Estimated by a model fitted to DFT

theta-alumina, Mg_{Al}-Niᵢ complex by estimated hybrid DFT (HSE06) (remark: shallow levels aren't counted) -> (+1/0) donor level above the valence band 2.83 eV
alpha-gallium nitride, V_{Ga}-V_{Ga} complex by ML-predicted hybrid DFT (HSE06) (remark: shallow levels aren't counted) -> (−2/−3) triple acceptor level above the valence band 2.5 eV
fluorite-type cobalt disilicide, V_{Si}-mediated Ru_{Si} diffusion by estimated DFT (r2SCAN) -> migration barrier 2.06 eV
c-silicon, Mo_{Si}-Liᵢ complex by estimated hybrid DFT (HSE06) (remark: shallow levels aren't counted) -> (+2/+1) double donor level above the valence band 0.32 eV
diamond (carbon), N_{C}-Crᵢ complex by ML-estimated hybrid DFT (HSE06) (remark: shallow levels aren't counted) -> (0/−1) acceptor level above the valence band 4.7 eV
h-boron nitride, Ca_{B}-Y_{B} complex by estimated hybrid DFT (HSE06) -> binding energy (energy released on pairing) for neutral pair from neutral constituents 1.28 eV
ZB indium phosphide, S_{P}-Cuᵢ complex by ML-predicted hybrid DFT (HSE06) -> binding energy (energy released on pairing) for S_{P}⁺¹ + Cuᵢ⁺¹ + 2 e⁻ -> (S_{P}-Cuᵢ)⁰ -0.28 eV
beta-silicon nitride (P6₃/m, #176), C_{N}-C_{N} complex by ML-predicted hybrid DFT (HSE06) (remark: shallow levels aren't counted) -> (0/−1) acceptor level above the valence band 2.59 eV
orthorhombic nickel monosilicide, V_{Si}-mediated Mo_{Si} diffusion by ML-estimated DFT (r2SCAN) -> migration barrier 1.79 eV
IGZO (P2/m, #10), B_{Ga}-Ti_{Zn} complex, modeled as an ordered alloy by ML-hybrid DFT (HSE06) -> binding energy (energy released on pairing) for B_{Ga}⁰ + Ti_{Zn}⁺² -> (B_{Ga}-Ti_{Zn})⁺² 0.22 eV
monoclinic zirconia, F_{O}-Re_{Zr} complex by ML-hybrid DFT (HSE06) (remark: shallow levels aren't counted) -> (+4/+3) transition level below the conduction band 3.24 eV
diamond-cubic Ge (Fd-3m), S on Ge's site next to Zn on Ge's site by estimated hybrid DFT (HSE06) -> binding energy (energy released on pairing) for Fermi level at the valence band maximum 1.73 eV
4H-SiC (P63mc), Se on C's site next to a vacancy of C by ML-predicted hybrid DFT (HSE06) (remark: shallow levels aren't counted) -> (+2/+1) double donor level above the valence band 1.58 eV
β-Ga2O3 (C2/m), interstitial Cu next to interstitial N by ML-hybrid DFT (HSE06) -> binding energy (energy released on pairing) for neutral pair from neutral constituents 2.35 eV
cubic indium oxide, N_{O}-Crᵢ complex by surrogate hybrid DFT (HSE06) (remark: shallow levels aren't counted) -> (+5/+2) transition level above the valence band 0.6 eV
ordered Hf₀.₅Zr₀.₅O₂ (Pc, #7), In_{Hf}-Zn_{Zr} complex, modeled as an ordered alloy by surrogate hybrid DFT (HSE06) -> binding energy (energy released on pairing) for In_{Hf}⁰ + Zn_{Zr}⁰ -> (In_{Hf}-Zn_{Zr})⁰ 0.77 eV
monoclinic HfO2 (P21/c), Ca on Hf's site next to Si on O's site by ML-predicted hybrid DFT (HSE06) (remark: shallow levels aren't counted) -> (−2/−3) triple acceptor level above the valence band 3.98 eV
wurtzite aluminum nitride (P6₃mc, #186), Sr_{Al}-Ta_{Al} complex by estimated hybrid DFT (HSE06) -> binding energy (energy released on pairing) for neutral pair from neutral constituents 3.94 eV
rutile tin dioxide, Pt interstitial migration, neutral by ML-predicted hybrid DFT (HSE06) -> migration barrier 0.8 eV
molybdenite (molybdenum disulfide) (P6₃/mmc, #194), Be_{Mo}-P_{S} complex by ML-hybrid DFT (HSE06) (remark: shallow levels aren't counted) -> (−1/−2) double acceptor level above the valence band 1.04 eV
zinc-blende gallium arsenide, Ta interstitial migration, +5 charge state by surrogate hybrid DFT (HSE06) -> migration barrier 2.44 eV
low quartz (silica), F_{O}-Liᵢ complex by surrogate hybrid DFT (HSE06) -> binding energy (energy released on pairing) for Fermi level at the conduction band minimum -0.03 eV
2H-WSe2 (P63/mmc), P on Se's site next to P on Se's site by ML-estimated hybrid DFT (HSE06) -> binding energy (energy released on pairing) for neutral pair from neutral constituents 0.46 eV
sphalerite zinc selenide, Si_{Zn}-Sn_{Zn} complex by estimated hybrid DFT (HSE06) (remark: shallow levels aren't counted) -> (+4/+2) transition level above the valence band 0.78 eV
zinc-blende aluminum arsenide, F_{As}-Te_{As} complex by ML-predicted hybrid DFT (HSE06) -> binding energy (energy released on pairing) for Fermi level in the middle of the gap 0.64 eV
wurtzite BeO (P63mc), Cd on Be's site next to Si on Be's site by estimated hybrid DFT (HSE06) (remark: shallow levels aren't counted) -> (0/−2) transition level above the valence band 8.13 eV
anatase titanium dioxide, V_{Ti}-Coᵢ complex by surrogate hybrid DFT (HSE06) -> binding energy (energy released on pairing) for Fermi level at the conduction band minimum 1.21 eV
gallium antimonide-I, F_{Sb}-Mg_{Ga} complex by surrogate hybrid DFT (HSE06) -> binding energy (energy released on pairing) for neutral pair from neutral constituents 1.53 eV
zircon-type hafnium silicate, Ti_{Hf}-Feᵢ complex by ML-hybrid DFT (HSE06) -> binding energy (energy released on pairing) for Ti_{Hf}⁻¹ + Feᵢ⁰ -> (Ti_{Hf}-Feᵢ)⁻¹ 0.54 eV
bixbyite yttrium oxide, Na interstitial migration, +1 charge state by estimated DFT (r2SCAN) -> migration barrier 1.43 eV
zinc-blende gallium phosphide (F4̄3m, #216), Hf_{Ga}-W_{Ga} complex by surrogate hybrid DFT (HSE06) -> binding energy (energy released on pairing) for Hf_{Ga}⁺¹ + W_{Ga}⁰ -> (Hf_{Ga}-W_{Ga})⁺¹ 0.18 eV